Surrogate-model predictions

* PbSe (100) (Fm-3m) with a CsAgO (110) (I4/m) overlayer: surrogate r2SCAN+rVV10 work per unit area to separate the interface into two free surfaces 0.41 J/m^2
* CdTe (100) (F-43m) with a Rh (111) (Fm-3m) overlayer: surrogate r2SCAN+rVV10 (remark: this method failed a lab check: work of separation) work per unit area to separate the interface into two free surfaces 1.86 J/m^2
* I4/m Nb4N5(100) on P21/m MoTe2(001): surrogate r2SCAN+rVV10 work per unit area to separate the interface into two free surfaces 0.9 J/m^2
* P42/mnm TaO2(110) on I4/m Ti5Te4(110): surrogate r2SCAN+rVV10 work per unit area to separate the interface into two free surfaces 1.33 J/m^2
* Pm-3m MgAu(110) on Fm-3m Fe3Al(100): surrogate r2SCAN+rVV10 work per unit area to separate the interface into two free surfaces 2.43 J/m^2
* Al (100) (Fm-3m) with a Be (10-11) (P6<sub>3</sub>/mmc) overlayer: surrogate r2SCAN+rVV10 work per unit area to separate the interface into two free surfaces 2.39 J/m^2
* Pm-3m VTc(111) on Cmcm BaPdS2(110): surrogate r2SCAN+rVV10 (remark: this method failed a lab check: work of separation) work per unit area to separate the interface into two free surfaces 2.36 J/m^2
* C2/c Ta6S(10-1) on P4/mbm Mo3B2(201): surrogate r2SCAN+rVV10 work per unit area to separate the interface into two free surfaces 3.96 J/m^2